Estimated by a model fitted to DFT

{"formula": "sapphire (alumina)", "case": "sodium dopant on an aluminum site paired with a zirconium dopant on an aluminum site", "xc": "surrogate HSE06", "binding energy of the complex (Na_Al′ + Zr_Al• → (Na_Al–Zr_Al)×, energy released on pairing) [eV]": 0.92}
{"formula": "baddeleyite (zirconia)", "case": "titanium dopant on a zirconium site paired with a lithium interstitial defect", "xc": "surrogate HSE06", "binding energy of the complex (Ti_Zr× + Li_i• → (Ti_Zr–Li_i)•, energy released on pairing) [eV]": 0.35}
{"formula": "wurtzite gallium nitride", "case": "cadmium dopant on a gallium site paired with a potassium dopant on a gallium site", "xc": "estimated HSE06", "binding energy of the complex (Cd_Ga× + K_Ga× → (Cd_Ga–K_Ga)×, energy released on pairing) [eV]": 0.75}
{"formula": "zinc-blende gallium phosphide", "case": "selenium dopant on a phosphorus site paired with a sodium interstitial defect", "xc": "ML-HSE06", "binding energy of the complex (neutral defects, energy released on pairing) [eV]": -0.12}
{"formula": "alpha-tin monoxide", "case": "carbon dopant on an oxygen site paired with a fluorine dopant on an oxygen site", "xc": "estimated HSE06", "binding energy of the complex (neutral defects, energy released on pairing) [eV]": 0.11}
{"formula": "β-gallium oxide", "case": "phosphorus dopant on an oxygen site paired with a tin dopant on a gallium site", "xc": "ML-HSE06", "binding energy of the complex (E_F = E_v + E_g/2, energy released on pairing) [eV]": -0.35}
{"formula": "beta-silicon nitride", "sg": "P6_3/m", "case": "nitrogen monovacancy paired with a manganese interstitial defect", "xc": "ML-predicted HSE06", "binding energy of the complex (p-type limit, E_F = E_v, energy released on pairing) [eV]": -1.55}
{"formula": "zircon-type hafnium silicate", "case": "magnesium dopant on a silicon site paired with a vanadium interstitial defect", "xc": "ML-estimated HSE06", "binding energy of the complex (neutral defects, energy released on pairing) [eV]": 8.15}
{"formula": "hexagonal La2O3", "sg": "P-3m1", "case": "Ta on La's site next to interstitial N", "xc": "ML-predicted HSE06", "binding energy of the complex (n-type limit, E_F = E_c, energy released on pairing) [eV]": 0.63}
{"formula": "4H-SiC", "sg": "P63mc", "case": "Al on C's site next to Be on Si's site", "xc": "surrogate HSE06", "binding energy of the complex (Al_C• + Be_Si′ → (Al_C–Be_Si)×, energy released on pairing) [eV]": 2.76}
{"formula": "wurtzite zinc oxide", "case": "lithium dopant on a zinc site paired with a manganese dopant on a zinc site", "xc": "surrogate HSE06", "binding energy of the complex (Li_Zn′ + Mn_Zn•• → (Li_Zn–Mn_Zn)•, energy released on pairing) [eV]": 1.11}
{"formula": "rutile germanium dioxide", "sg": "P4_2/mnm", "case": "arsenic dopant on a germanium site paired with a selenium dopant on an oxygen site", "xc": "ML-HSE06", "binding energy of the complex (As_Ge• + Se_O× → (As_Ge–Se_O)•, energy released on pairing) [eV]": 0.21}